# Approximate values from a learned model for materials that may not exist

* a-SiO2/a-HfO2 heterostructure with a ternary oxide interlayer of 75 cation% Po and 25 cation% Lu: ML-r²SCAN (remark: a learned potential made the glass; this method failed a lab check; the HfO2 is largely crystalline) threshold shift -0.772 V
* rhombohedral Bi4Se3 (0001)/antifluorite K2Te (111) interface: ML-r2SCAN+rVV10 with HSE06 band edges (remark: this method failed a lab check) electron barrier 2.21 eV
* CoCuTiO4 (space group P4122): ML-r2SCAN+U hole mass 6.1 m_e
* LaPd5 (space group P6/mmm), (30-31)-oriented surface: ML-r²SCAN surface energy 1.47 J/m²
* La4Cu7Ni3Ag2 (space group I-4): ML-r²SCAN bulk modulus 89 GPa
* HgCdS2 (space group R3m): ML-r2SCAN+rVV10 energy of formation -0.49 eV per atom
* BaCaNd2O5 (space group R-3m): ML-DD-r2SCANH with spin-orbit coupling (remark: 4f levels left out) predicted band gap 5.46 eV
* Ir2AuSi4 (space group R-3m): ML-r²SCAN mean linear thermal expansion at 300 K 7.7 ppm/K
* ZnBeGe2N4 (space group I-4), substitutional Fe impurity at the Zn site: ML-HSE (remark: further charges may be stable) transition level above valence band (+1/0) 1.71 eV
* KRbMg2Al2F12 (space group C2/m): ML-r²SCAN shear modulus 32.3 GPa
* Au solute in Cu at 900 K: ML-r²SCAN free energy of segregation to grain boundaries -0.32 eV
* glassy (SiO2)0.791(GeO2)0.139(B2O3)0.07: ML-r2SCAN with HSE06's shift (remark: a learned potential made the glass; this method failed a lab check) predicted Tauc gap 6.55 eV